Estimates, from a fitted model

Table. ML-estimated band gap [eV].
LaMg2F7Pd 3.79
SrAlSi0.9Ge0.1H 0.60
KZn2BI2O3 5.39
Sr(GeS)2 1.65
Na5BiH6O7 3.60
Al0.08Ga0.92P 2.27
Ba4AlAgSe6 2.65
Ga4Sn0.9Si0.1Se7 2.55
CsPrZnSe3 2.52
Ca3FeH18I9Mo3O18 2.01
In1.1Bi0.9Se3 0.91
Al0.48In0.48CuTe2 1.44
Bi1.09La0.91S3 0.97
Cs4SnPbBr9Cl3 2.69
Fe2ZnMnO5 1.59
Sr0.75Zn0.25O5H9Cl 6.08
LaZn2H7Pd 1.77
AsV3O9 1.41
Ga1.9Cr0.1O3 4.41
Rb40H24Se2 3.81
GaAs0.83Sb0.17 0.99
Ag3Ca6NbS16Si3 2.39
Te0.25Zr0.75O2 4.22
Cd0.86Ga0.14Sb0.8Te0.2 0.47